Estimates for ideal, clean interfaces

Crystal  Functional  Remark  Result
HfMo2(110) [Fd-3m] on a Cu3Al(100) [Pmmn] substrate  estimated r2SCAN+rVV10  -  work of interfacial separation 3.76 J m-2
VNi3(001) [I4/mmm] on a TiAl3(001) [I4/mmm] substrate  estimated r2SCAN+rVV10  -  work of interfacial separation 4.71 J m-2
LaCu2(10-11) [P6/mmm] on a Mg(0001) [P6_3/mmc] substrate  estimated r2SCAN+rVV10  -  work of interfacial separation 1.69 J m-2
PbZrO3(100) [Pbam] on an As2S3(010) [P2_1/c] substrate  estimated r2SCAN+rVV10  -  work of interfacial separation 0.49 J m-2
TiW(111) [Fd-3m] [bcc (111)] on an AlP(110) [F-43m] substrate  estimated r2SCAN+rVV10  this method failed a lab check: work of separation  work of interfacial separation 3.14 J m-2
ZrW2(111) [Fd-3m] on a TmTl(111) [Pm-3m] substrate  estimated r2SCAN+rVV10  -  work of interfacial separation 3.8 J m-2
P-6m2 GaSe(0001) on P-62m CaAgAs(10-10)  estimated r2SCAN+rVV10  -  work of interfacial separation 0.44 J m-2
Cmcm ZrSi2(010) on P63/mmc Zr(0001)  estimated r2SCAN+rVV10  -  work of interfacial separation 4.52 J m-2
Cmcm TiSi2(010) on R-3m Bi2Se3(0001)  estimated r2SCAN+rVV10  this method failed a lab check: work of separation  work of interfacial separation 1.32 J m-2
P63/mmc Zn(10-10) on Fm-3m Li2Te(110)  estimated r2SCAN+rVV10  this method failed a lab check: work of separation  work of interfacial separation 0.52 J m-2
Ni(111) on LiTaO3(10−10) (lithium niobate structure)  estimated r2SCAN+rVV10  this method failed a lab check: a work of adhesion's change between two substrates  work of separation (WoS) 1.46 J m-2
Mo2GaC(0001) [P6_3/mmc] on a HgIn(10-14) [R-3m] substrate  estimated r2SCAN+rVV10  -  work of interfacial separation 2.91 J m-2
P42/nmc HgI2(001) on P21/c As2S3(010)  estimated r2SCAN+rVV10  -  work of interfacial separation 0.21 J m-2
ScB2(0001) [P6/mmm] on a MgPSe3(0001) [R-3] substrate  estimated r2SCAN+rVV10  this method failed a lab check: work of separation  work of interfacial separation 2.66 J m-2
Ni2Si(100) [Pnma] on a Ni2B(211) [I4/mcm] substrate  estimated r2SCAN+rVV10  -  work of interfacial separation 4.56 J m-2
Fm-3m Ag(111) on Pnma Ca2Sn(001)  estimated r2SCAN+rVV10  this method failed a lab check: work of separation  work of interfacial separation 1.42 J m-2
Ag(111) [Fm-3m] on a ScGe2(021) [Cmcm] substrate  estimated r2SCAN+rVV10  -  work of interfacial separation 1.88 J m-2
Ca(110) [Fm-3m] on a Cu(100) [Fm-3m] substrate  estimated r2SCAN+rVV10  -  work of interfacial separation 1.92 J m-2
NiSi2(111) [Fm-3m] on a Nb3Pt(110) [Pm-3n] substrate  estimated r2SCAN+rVV10  -  work of interfacial separation 4.12 J m-2
NdCd(110) [Pm-3m] on a VNi3(101) [I4/mmm] substrate  estimated r2SCAN+rVV10  -  work of interfacial separation 3.52 J m-2
PtGe2(110) [Pnnm] on a BaSe3(100) [P-42_1m] substrate  estimated r2SCAN+rVV10  this method failed a lab check: work of separation  work of interfacial separation 0.76 J m-2
V3Sb(111) [Pm-3n] on an Ir2P(111) [Fm-3m] substrate  estimated r2SCAN+rVV10  -  work of interfacial separation 4.81 J m-2
P-3m1 MgI2(01-11) on Pm-3m BaSnO3(110)  estimated r2SCAN+rVV10  -  work of interfacial separation 0.86 J m-2
P42/nmc ZrO2(101) on Fddd InOF(011)  estimated r2SCAN+rVV10  -  work of interfacial separation 2.06 J m-2
ZrGe(110) [Pnma] on a SnO(001) [P4/nmm] substrate  estimated r2SCAN+rVV10  this method failed a lab check: work of separation  work of interfacial separation 0.77 J m-2
P-31m Ta2N(10-10) on P63/mmc Be(0001)  estimated r2SCAN+rVV10  -  work of interfacial separation 3.43 J m-2
Ca(111) [Fm-3m] on a Ba2MgWO6(111) [Fm-3m] substrate  estimated r2SCAN+rVV10  this method failed a lab check: work of separation  work of interfacial separation 1.85 J m-2
Nb3B4(001) [Immm] on a CuCl(110) [F-43m] substrate  estimated r2SCAN+rVV10  this method failed a lab check: work of separation  work of interfacial separation 2.32 J m-2
V2AlC(0001) [P6_3/mmc] on a CaZn2As2(0001) [P-3m1] substrate  estimated r2SCAN+rVV10  this method failed a lab check: work of separation  work of interfacial separation 2.74 J m-2
Ir3Si4(100) [Pnma] on a Nb3Sn(100) [Pm-3n] substrate  estimated r2SCAN+rVV10  -  work of interfacial separation 3.71 J m-2
CuInTe2(110) [I-42d] on a PbF4(001) [I4/mmm] substrate  estimated r2SCAN+rVV10  -  work of interfacial separation 1.14 J m-2
LaRh2(111) [Fd-3m] on a DyH2(111) [Fm-3m] substrate  estimated r2SCAN+rVV10  -  work of interfacial separation 1.85 J m-2